ML-DFT (r2SCAN) predicts that TaVCoPt (Pmmm) has an imaginary part of the interband dielectric function at 2 eV of 27.7.
ML-r2SCAN+U gives Rb2Cu3CrF12 (C2/m) a magnetic moment of 0.057 μ_B/atom.
ML-r2SCAN+rVV10 predicts that BiGeTe3 (P-31m) (at 300 K) has an anharmonic phonon linewidth as a percentage of phonon frequency (weighted by heat capacity) of 1.75.
ML-r2SCAN+U gives NaTlNi2Cr3O12 (P2_13) a highest magnetic moment on any atom of 1.67 μ_B.
ML-DFT (r2SCAN) gives Hf2(GeN2)N2 (P-3m1) (at 300 K) a median heat-carrier lifetime of 14.1 ps.
ML-DFT (r2SCAN) predicts that Ni10SbAsP (Amm2) has an absorption cross section per particle volume (C_abs/V) for a small sphere immersed in water, 400 to 700 nm of 18.4 μm²/μm³.
ML-DFT (r2SCAN) predicts that LaMg2Ga4Al (R-3m) has a bare intraband plasma frequency ħω_p of 5.41 eV.
ML-DFT (r2SCAN) predicts that Na4IrH5 (P-1) has an energy difference from the first conduction band to the next with the same spin of 0.28 eV.
ML-DFT (r2SCAN) predicts that La2TeO6 (P2_1) has a r2SCAN gap without SOC of 3.94 eV.
ML-DFT (r2SCAN) gives BeGaAsS (R3m) a hole effective mass along [001] of 2.04 m_0.
ML-DFT (r2SCAN) gives Zr3In3Fe2CoRh2 (Amm2) an elastic stiffness constant C33 of 197 GPa.
ML-DFT (r2SCAN) gives MoMnCo2P4 (Pmm2) an average volume per atom of 12.4 Å3/atom.
ML-DFT (r2SCAN) gives CaCu5Te2Pd (P31m) a mean vibrational frequency of 124 cm^-1.
ML-r2SCAN shifted to the HSE06 gap gives LiMnPuO6 (P312) a refractive index n (λ → ∞) of 2.51.
ML-DFT (r2SCAN) predicts that Sc6AlNi6Ag8Au5 (C2/m) has an E_coh per atom of 4.07 eV/atom.
ML-r2SCAN with HSE06 band edges gives a F-on-O substitution in ordered Ba0.25Sr0.75O (Cmmm) (in the growth that favours it most) (remark: further charges may be stable) a defect formation energy at the valence band maximum (q = 0) of 0.94 eV.